A fitted model's guesses for materials that may not exist (not calculations):

ML-r2SCAN run on Al4WGe3 (No. 140) finished: Young's modulus = 142 GPa
ML-r2SCAN+U shifted to the HSE06 gap run on LiNiPS4 (No. 63) finished: onset of direct absorption at 1 per μm = 2.67 eV